{"formula": "Mg₇N₈WZr", "sg": "P1̄", "xc": "ML-r²SCANh", "static k value": 28.0}
{"formula": "In₃Pt₁₉S₃Yb₃", "sg": "P4/mmm", "case": "neutral S monovacancy, S-rich", "xc": "ML-r2SCAN", "energy of formation [eV]": 1.27}
{"formula": "Zn2MnS3", "sg": "Cc", "xc": "ML-r2SCAN", "remark": "without LO-TO splitting", "maximum zone-center phonon frequency (no LO-TO splitting) [cm⁻¹]": 325}
{"formula": "GeScSe₃", "sg": "R3̄", "xc": "ML-r2SCAN", "mh* [mₑ]": 1.11}
{"formula": "1L MoTe₂/PtTe", "xc": "ML-r²SCAN+rVV10", "rigid work of separation [J m-2]": 0.35}
{"formula": "1L GaSe/Mo(110)", "xc": "ML-r²SCAN+rVV10 with HSE06 band edges", "remark": "this method failed a lab check", "n-type Schottky barrier height [eV]": 0.95}
{"formula": "FeNiZr₂", "sg": "P4/mmm", "xc": "ML-r2SCAN", "predicted energy gap [eV]": 0.00}
{"formula": "non-crystalline lanthanum magnesium oxide (La₀.₅₁Mg₀.₄₉O₁.₂₅₅)", "xc": "ML-r2SCAN", "remark": "a learned potential made the glass", "zero-frequency dielectric constant": 20.1}
{"formula": "non-crystalline Te-S-Sb-Mg (28 at.% S, 16 at.% Sb and 14 at.% Mg, balance Te)", "xc": "ML-r²SCAN with HSE06's shift", "remark": "a learned potential made the glass; this method failed a lab check", "predicted Eg (Tauc) [eV]": 0.94}
{"formula": "NaCl(100)/cubic CdS(110) interface", "xc": "ML-r²SCAN+rVV10 with HSE06 band edges", "valence-band edge of NaCl above that of CdS [eV]": -1.86}
{"formula": "non-crystalline C-Ti-P (17 at.% Ti and 16 at.% P, balance C)", "xc": "ML-r2SCAN", "remark": "a learned potential made the glass", "formation energy [eV/atom]": -0.02}
{"formula": "amorphous As67Mg33 oxide", "xc": "ML-HSE06", "remark": "a learned potential made the glass", "predicted band gap including tail states [eV]": 4.46}
{"formula": "CCo₂SiZr", "sg": "Cmcm", "xc": "ML-r2SCAN", "formation enthalpy [eV/atom]": -0.54}
{"formula": "Al₈O₃₂Ra₄SnTi₇", "sg": "P3̄", "xc": "ML-r2SCAN", "isotropic average of the lattice thermal conductivity tensor at 300 K without isotopic disorder (phonon Boltzmann equation, r2SCAN meta-GGA) [W m⁻¹ K⁻¹]": 4.1}
{"formula": "cubic GeTe(100)/NaCl(100) interface, coincidence cell 2", "xc": "ML-r²SCAN+rVV10 with HSE06 band edges", "valence-band edge of GeTe above that of NaCl [eV]": 3.43}
{"formula": "C₁₈H₁₄N₄OS", "sg": "P2₁", "xc": "ML-r²SCAN+rVV10", "predicted energy gap [eV]": 2.62}
{"formula": "As₂GdK₃O₈", "sg": "P2₁/m", "xc": "ML-r2SCAN", "remark": "without LO-TO splitting", "maximum zone-center phonon frequency (no LO-TO splitting) [cm⁻¹]": 895}
{"formula": "Ag₂O₂Zn", "sg": "P4₃2₁2", "xc": "ML-r²SCAN+U", "effective mass of electrons [mₑ]": 0.45}
{"formula": "Ir (iridium)", "sg": "P6₃/mmc", "case": "single manganese impurity atom", "xc": "ML-r2SCAN", "solution energy relative to the elemental solute [eV]": -0.92}
{"formula": "non-crystalline Se-Te-Ga (3 at.% Te and 2 at.% Ga, balance Se)", "xc": "ML-r²SCAN+rVV10", "remark": "a learned potential made the glass", "density [g/cm3]": 4.26}
{"formula": "non-crystalline Si-Sb-Te (31 at.% Sb and 16 at.% Te, balance Si)", "xc": "ML-r²SCAN+rVV10", "remark": "a learned potential made the glass", "formation energy [eV/atom]": 0.16}
{"formula": "Sr2Y2SnGe3Au4", "sg": "Imm2", "xc": "ML-r2SCAN", "intraband plasma frequency [eV]": 2.74}
{"formula": "Tc₃Al on a-ZrO₂", "xc": "ML-r2SCAN", "remark": "a learned potential made the glass", "unrelaxed work of adhesion [J m-2]": 2.51}
{"formula": "Al₂Ba₃P₄", "sg": "Pnnm", "case": "Al antisite on the Ba site", "xc": "ML-HSE06", "remark": "further charges may be stable", "(0/1+) thermodynamic transition level above the valence band edge [eV]": 1.22}